BaSr(SO<sub>4</sub>)<sub>2</sub> (P-3m1) by ML-r²SCAN → K<sub>0</sub> 55 GPa
amorphous In61Ti23W16 oxide by ML-r2SCAN+rVV10 (remark: a learned potential made the glass) → Young modulus 95 GPa